Values estimated by a neural network for known or invented materials (not calculations)

| formula | space group | theory | Poisson ratio |
|---|---|---|---|
| C28H22Ag2Cl2O8 | P-1 | ML-r²SCAN+rVV10 | 0.345 |
| hexagonal CuLa$_6$Te$_2$ | P$\bar{6}$2m | ML-r²SCAN+rVV10 | 0.275 |
| trigonal Ga$_2$ZnPd$_2$Au | P$\bar{3}$m1 | ML-r²SCAN | 0.432 |
| Sr3Zn9Mg2 | Immm | ML-r²SCAN | 0.284 |